Formula	Symmetry	Method	Remark	Result
Ni5Zn2B2As	P4/mbm	ML-DFT-r2SCAN	-	hyperbolic bandwidth 0.000 eV
tetragonal AgTcO4(001) with a face-centered cubic Al(100) overlayer	-	ML-r²SCAN+rVV10 with HSE06 band edges	this method failed a lab check	Schottky barrier to the valence band 2.39 eV
MgZnFe3Cu4Pt	Cm	ML-DFT-r2SCAN	-	lowest-energy plasmon 13.5 eV
CdIn2SnBr4	C2/m	ML-r²SCAN+rVV10	-	hole DOS effective mass 0.80 m0